ML-r2SCAN+rVV10 predicts that Nb2PbI2Br4Cl4 (P2_1/m) has an estimated smallest direct band-gap energy E_g,dir of 1.0 eV.